| compound | method | work of separation without relaxation [J m-2] |
|---|---|---|
| monolayer HfSe2 on Ta(110) | ML-r²SCAN+rVV10 | 1.86 |